# Predictions of a model fitted to DFT for real and hypothetical materials (not first-principles results)

Q: What does ML-r2SCAN give for the (01-13) facet of LiScBeP2 in No. 156?
A: The ionization energy is 4.3 eV.

Task: estimate the ML-r2SCAN result for the (10-10) facet of aluminum sulfide in No. 169.
Answer: ionization energy 6.4 eV

Task: estimate the ML-r2SCAN+U result for the (110) surface of BiFeO3 in P4mm.
Answer: ionization energy 5.9 eV

Task: estimate the ML-r2SCAN result for the (411) facet of lanthanum(III) molybdate in No. 227.
Answer: ionization energy 7.5 eV

Task: estimate the ML-r2SCAN result for the (10-4) facet of Ca3ScTi2Si3O14F in No. 2.
Answer: ionization energy 6.8 eV

Task: estimate the ML-r2SCAN result for the (001) facet of Ga2V4S7 in No. 12.
Answer: ionization energy 4.1 eV

Task: estimate the ML-r2SCAN result for the (0001) surface of NpInS2 in R-3m.
Answer: ionization energy 4.2 eV

Task: estimate the ML-r2SCAN+rVV10 result for the (102) facet of Te2S5 in No. 19.
Answer: ionization energy 5.7 eV

Q: What does ML-r2SCAN give for the (11-21) facet of lithium hexafluororhodate(IV) in No. 162?
A: The ionization energy is 7.9 eV.

Q: What does ML-r2SCAN+rVV10 give for the (01-12) surface of MgPtF6 in R-3?
A: The ionization energy is 8.9 eV.

Q: What does ML-r2SCAN+D4 give for the (101) surface of GeB4Se4 in I-4?
A: The ionization energy is 5.2 eV.

Task: estimate the ML-r2SCAN result for the (100) facet of ordered Al0.5In1.5O3 in No. 2.
Answer: ionization energy 6.5 eV

Task: estimate the ML-r2SCAN+U+rVV10 result for the (111) facet of zinc fluoride in No. 225.
Answer: ionization energy 8.9 eV

Q: What does ML-r2SCAN give for the (001) facet of ordered K1.5Na1.5CuTe2 in No. 72?
A: The ionization energy is 2.6 eV.

Task: estimate the ML-r2SCAN result for the (110) facet of PbFCl-type barium hydride bromide.
Answer: ionization energy 5.4 eV

Q: What does ML-r2SCAN+rVV10 give for the (010) surface of Cs3Ba3Cu2SiP3Se15 in Pc?
A: The ionization energy is 4.4 eV.